Values estimated by a neural network for known or invented materials.

tetragonal K2MgS4Sn in I-4, sulfur antisite on the magnesium site / ML-HSE (remark: further charges may be stable) / transition level above valence band (+1/0): 0.98 eV
AgAlO2 in P63/mmc, Hf on Al's site / ML-r²SCAN with HSE06 band edges (remark: further charges may be stable) / transition level above valence band (+1/0): 2.74 eV
rhombohedral Al3B4O12Y in R32, gallium-on-aluminum substitution / ML-HSE (remark: further charges may be stable) / transition level above valence band (+1/0): 0.72 eV
Ca3SeO6 in P21/c, Sb on Se's site / ML-HSE (remark: further charges may be stable) / transition level above valence band (+1/0): 0.69 eV
Sc2O3 in Ia-3, Ce on Sc's site / ML-r²SCAN with HSE06 band edges (remark: further charges may be stable) / transition level above valence band (+1/0): 3.49 eV
InSb in F-43m, Zr on In's site / ML-r²SCAN+rVV10 with HSE06 band edges (remark: further charges may be stable) / transition level above valence band (+1/0): 0.36 eV
alpha-BLi3O3, yttrium-on-lithium substitution / ML-r²SCAN with HSE06 band edges (remark: further charges may be stable) / transition level above valence band (+1/0): 5.36 eV
tetragonal O7Sr3Ti2 in I4/mmm, nitrogen-on-oxygen substitution / ML-HSE (remark: further charges may be stable) / transition level above valence band (+1/0): 1.39 eV
Sc2Mo3O12 in P-1, N on O's site / ML-r²SCAN with HSE06 band edges (remark: further charges may be stable) / transition level above valence band (+1/0): 1.71 eV
monoclinic Lu6O12W in P2_1/c, tungsten self-interstitial / ML-HSE (remark: further charges may be stable) / transition level above valence band (+1/0): 3.84 eV
orthorhombic FeSe2 in Pnnm, bromine-on-selenium substitution / ML-r²SCAN with HSE06 band edges (remark: further charges may be stable) / transition level above valence band (+1/0): 0.83 eV
rhombohedral B6CaO18Pb6Te in R-3, silicon-on-boron substitution / ML-r²SCAN with HSE06 band edges (remark: further charges may be stable) / transition level above valence band (+1/0): 2.50 eV
monoclinic O2Si in C2/c, bismuth-on-silicon substitution / ML-r²SCAN with HSE06 band edges (remark: further charges may be stable) / transition level above valence band (+1/0): 3.09 eV
rhombohedral AlCuO2 in R-3m, hydrogen at an interstitial site / ML-r²SCAN with HSE06 band edges (remark: further charges may be stable) / transition level above valence band (+1/0): 1.01 eV
MgSnN2 in I-42d, In on Sn's site / ML-HSE (remark: further charges may be stable) / transition level above valence band (+1/0): 0.20 eV
orthorhombic Cu3NbS2Se2 in Cmm2, tungsten-on-niobium substitution / ML-HSE (remark: further charges may be stable) / transition level above valence band (+1/0): 1.50 eV
orthorhombic Sb3Se6Y in Pmn2_1, yttrium antisite on the antimony site / ML-HSE (remark: further charges may be stable) / transition level above valence band (+1/0): 0.06 eV
ScN in Fm-3m, O on N's site / ML-HSE (remark: further charges may be stable) / transition level above valence band (+1/0): 0.90 eV
cubic GaNbO6Sr2 in Fm-3m, hydrogen at an interstitial site / ML-HSE (remark: further charges may be stable) / transition level above valence band (+1/0): 4.07 eV
cubic ordered CdTe0.875Se0.125 in F-43m, nickel-on-cadmium substitution / ML-HSE (remark: further charges may be stable) / transition level above valence band (+1/0): 0.01 eV
tetragonal beta-Bi2O3, selenium-on-oxygen substitution / ML-HSE (remark: further charges may be stable) / transition level above valence band (+1/0): 1.06 eV
MgS in F-43m, S vacancy / ML-r²SCAN with HSE06 band edges (remark: further charges may be stable) / transition level above valence band (+1/0): 2.48 eV
monoclinic Mg2N3Ta in C2/m, scandium-on-magnesium substitution / ML-HSE (remark: further charges may be stable) / transition level above valence band (+1/0): 2.09 eV
monoclinic CdS3Zn2 in Cc, silicon-on-zinc substitution / ML-DD-RSH-CAM (remark: further charges may be stable) / transition level above valence band (+1/0): 2.91 eV
orthorhombic BrGd3O4 in Cmcm, oxygen-site vacancy / ML-DD-RSH-CAM (remark: further charges may be stable) / transition level above valence band (+1/0): 5.05 eV
baghdadite (Ca3O9Si2Zr), nitrogen-on-oxygen substitution / ML-HSE (remark: further charges may be stable) / transition level above valence band (+1/0): 0.99 eV
monoclinic Hg2K2STe2 in C2/m, sulfur antisite on the mercury site / ML-HSE (remark: further charges may be stable) / transition level above valence band (+1/0): 0.28 eV
monoclinic As2O7Zn2 in C2/c, molybdenum-on-arsenic substitution / ML-DD-RSH-CAM (remark: further charges may be stable) / transition level above valence band (+1/0): 4.61 eV
monoclinic Ga4O8Si in C2/m, chlorine-on-oxygen substitution / ML-HSE (remark: further charges may be stable) / transition level above valence band (+1/0): 4.04 eV
orthorhombic C4N4PtRb2 in Imma, tantalum-on-nitrogen substitution / ML-r²SCAN with HSE06 band edges (remark: further charges may be stable) / transition level above valence band (+1/0): 2.06 eV
tetragonal AgInS2 in I-42d, indium self-interstitial / ML-r²SCAN+rVV10 with HSE06 band edges (remark: further charges may be stable) / transition level above valence band (+1/0): 1.46 eV